Estimated by a model fitted to DFT

[ML-estimated r2SCAN+rVV10] LiZn (111)/NdZn (100) junction: W_sep = 1.75 J m⁻²
[ML-estimated r2SCAN+rVV10] Cu (100)/YNiBi (100) junction (remark: this method failed a lab check: work of separation): W_sep = 2.2 J m⁻²
[ML-estimated r2SCAN+rVV10] Pm (0001)/TaSe3 (10-1) junction: W_sep = 2.56 J m⁻²
[ML-estimated r2SCAN+rVV10] VIr3 (110)/La2GeI2 (0001) junction (remark: this method failed a lab check: work of separation): W_sep = 0.9 J m⁻²